compound, space group, theory, result
CrLuSb4, C2/m, ML-r2SCAN+rVV10, predicted electronic band gap 0.00 eV
Sr2Al6SiAs4O7, Imm2, ML-r2SCANh, formation energy -2.33 eV per atom
scheelite-type potassium metaperiodate, -, ML-HSE06 hybrid DFT, ε∞ 2.53
Al16Cr2Se3S17, C2/m, ML-r2SCAN+rVV10, predicted electronic band gap 0.15 eV